# Approximate values from a learned model for known or invented materials (not simulated directly)

[an ML model of a dielectric-dependent hybrid with spin–orbit coupling] β-AlInxGa1−xO3 (x = 0.25)/β-AlInxGa1−xO3 (x = 0.5) interface, coherently strained to (−201)-oriented β-Al0.5In0.25Ga1.25O3 (remark: this method failed a lab check): conduction-band offset (second layer minus the first layer) = -0.28 eV
[ML-DFT-HSE06] Mg2Cr5Fe3O20 [P2/c]: predicted E_gap = 1.12 eV
[ML-r2SCAN+rVV10 with HSE06 band edges] ordered AlSb0.25As0.75 [#215], aluminum vacancy (VAl), in the growth that favours it most (remark: further charges may be stable): defect formation energy at mid-gap = 3.25 eV
[ML-r2SCAN+rVV10 with HSE06 band edges] rhombohedral KPrTe2(10-14)/rhombohedral SmSI(0001) stack (remark: 4f levels left out): valence-band offset (film minus the substrate) = 2.08 eV
[ML-r2SCAN+rVV10] amorphous Ti88Hf12 oxide (remark: a learned potential made the glass): elastic modulus = 128 GPa
[ML-DFT-r2SCAN] Ba2K2O3 [#166]: electron band mass = 0.55 mₑ
[ML-DFT-r2SCAN] TaTiSi2Tc2 [#2]: unscreened plasma frequency = 2.76 eV
[ML-DFT-r2SCAN] amorphous Ge19.2Al17O63.8 (remark: a learned potential made the glass): static dielectric constant = 8.0
[ML-DFT-r2SCAN] ordered MnHf0.5Zr0.5O3 [#14], neutral oxygen vacancy (VO), O-rich: E_f = 6.24 eV
[ML-r2SCAN+rVV10 with HSE06 band edges] Fm-3m MgSe(100) on P42/mnm MgF2(101), fit 2: valence-band offset (film minus the substrate) = 5.30 eV
[ML-r2SCAN+rVV10] Au13H10F3NO2 [#2]: ΔEf = -0.29 eV per atom
[ML-HSE06 with spin–orbit coupling] AlxGa1−xSb (x = 0.375)/InxAl1−xAs (x = 0.0625) interface, coherently strained to (001)-oriented InP (remark: this method failed a lab check): conduction-band offset (second layer minus the first layer) = -0.29 eV
[ML-r2SCAN+rVV10] Pnma BeAl2O4(100) on Fm-3m HfO2(110) (remark: this method failed a lab check): work of separation W_sep = 2.56 J/m²
[ML-DFT-r2SCAN] TiS on CdSe(000-1): areal energy density of the interface = 0.04 J/m²
[ML-DFT-r2SCAN] Sn2BaO5 [#19], at 300 K: κ_lat without phonon-isotope scattering = 3.16 W m⁻¹ K⁻¹
[ML-DFT-r2SCAN] Zn3MgLa [#107]: bulk modulus B0 = 60 GPa